Machine-learning estimates, not calculations

With estimated HSE06, we obtain for K on Ga's site next to S on O's site in β-Ga2O3 (remark: shallow levels aren't counted) a transition level below conduction band (+3/+2) of 2.97 eV.
Calculations on substitutional Co on the Ge sublattice next to Ge in place of one Si atom in zinc-blende SiGe in F-43m (an ordered alloy) with estimated HSE06 yield a binding energy associated with Co_Ge(0) + Ge_Si(0) → Co_Ge–Ge_Si(0) of 0.45 eV.
Calculations on the 1NN complex of Cu substituting for Zr with a single C atom replacing Zr in monoclinic ZrO2 with surrogate HSE06 yield a binding energy (positive if they attract) (C_Zr(+1) + Cu_Zr(+1) → C_Zr–Cu_Zr(+2)) of 1.2 eV.
With ML-HSE06, we obtain for the 1NN complex of an interstitial Cu atom with the Sr-on-Si substitution in α-quartz SiO2 a complex binding energy, Sr_Si(0) + Cu_i(+2) → Sr_Si–Cu_i(+2) of 1.93 eV.
With surrogate HSE06, we obtain for Al on the Ge site paired with interstitial Fe in alpha-quartz GeO2 in P3121 a charge-conserving binding energy for Al_Ge(-1) + Fe_i(0) → Al_Ge–Fe_i(-1) of 0.19 eV.
With surrogate HSE06, we obtain for the P_O-Sr_Zn pair in wurtzite ZnO (remark: shallow levels aren't counted) a position of the +1/0 level above the VBM of 1.19 eV.
With estimated HSE06, we obtain for a nearest-neighbor pair of interstitial N and a Mn atom at an interstitial site in monoclinic HfO2 in P21/c (remark: shallow levels aren't counted) a thermodynamic -1/-2 level above the valence band of 3.66 eV.
With estimated HSE06, we obtain for interstitial H beside a Mg atom occupying a La site in hexagonal La2O3 in P-3m1 (remark: shallow levels aren't counted) a transition level below conduction band (+1/0) of 4.64 eV.
With surrogate HSE06, we obtain for Be at an Al site next to Sr on the Al site in α-Al2O3 an energy lowering upon pairing, Be_Al(+1) + Sr_Al(0) → Be_Al–Sr_Al(+1) of 1.67 eV.
Calculations on the first-neighbour pair formed by Zr at a site normally held by In and the C_In substitutional defect in bixbyite In2O3 with surrogate HSE06 yield a binding energy (positive if they attract) (Fermi level at the host's own trapped hole's level) of -0.1 eV.
Calculations on Ge on C's site next to a vacancy of C in diamond with ML-HSE06 yield a binding energy with the Fermi level at the conduction band's bottom of 8.46 eV.
With surrogate r2SCAN, we obtain for vacancy-mediated hydrogen diffusion in TiC in Fm-3m (rock-salt, on C's site, paired with a vacancy of C) an activation energy for migration of 2.58 eV.
Calculations on the Si vacancy with a single P atom replacing Si as its nearest neighbour in 4H-SiC with ML-estimated HSE06 (remark: shallow levels aren't counted) yield a -2/-3 charge-state transition energy above the VBM of 2.79 eV.
Calculations on the Ge_Zr-F_i complex in Hf0.5Zr0.5O2 in hafnia's polar orthorhombic form, with Hf and Zr in alternate (001) planes with ML-predicted HSE06 yield a binding energy associated with Ge_Zr(+1) + F_i(+1) → Ge_Zr–F_i(+2) of 0.3 eV.
With ML-predicted HSE06, we obtain for Sc on the Mg sublattice adjacent to N at an interstitial site in MgO in Fm-3m a stabilization energy of the pair in Sc_Mg(+1) + N_i(-1) → Sc_Mg–N_i(0) of 0.95 eV.
With ML-HSE06, we obtain for interstitial iron beside niobium in place of one titanium atom in anatase TiO2 (remark: shallow levels aren't counted) a +5/+4 level relative to the VBM of 0.46 eV.
With estimated r2SCAN, we obtain for Be_int in charge state +2 in zinc-blende CdTe a migration energy of 0.68 eV.
Calculations on an As atom occupying a Ge site paired with a N atom at an interstitial site in germanium with ML-HSE06 yield a reaction energy gain for As_Ge(+1) + N_i(-1) → As_Ge–N_i(0) of 0.71 eV.
With ML-estimated HSE06, we obtain for a complex of one As atom in place of a host N atom and Sn on the Al sublattice at nearest-neighbour separation in wurtzite AlN (remark: shallow levels aren't counted) a ε(+3/+2) referenced to the valence band edge of 0.14 eV.
With ML-predicted HSE06, we obtain for As substituting for S next to In substituting for Mo in 2H-MoS2 in P63/mmc a pair binding energy for a Fermi level at the valence band's top of 0.51 eV.
Calculations on a Be_B substitution next to La at a B site in h-BN in P63/mmc with estimated HSE06 yield a E_B (neutral) of 2.08 eV.
With ML-HSE06, we obtain for a nearest-neighbor pair of substitutional molybdenum on the gallium sublattice and carbon on the nitrogen site in wurtzite GaN a complex binding energy with E_F at mid-gap of 1.63 eV.
Calculations on the nearest-neighbour configuration of an empty P lattice site and an interstitial Be atom in zinc-blende GaP with ML-predicted HSE06 yield a binding energy associated with v_P(-1) + Be_i(0) → v_P–Be_i(-1) of 2.04 eV.
Calculations on interstitial vanadium diffusion in cubic yttrium(III) oxide (Y2O3) in Ia-3 (bixbyite, q=+3) with surrogate r2SCAN meta-GGA yield a migration barrier of 1.8 eV.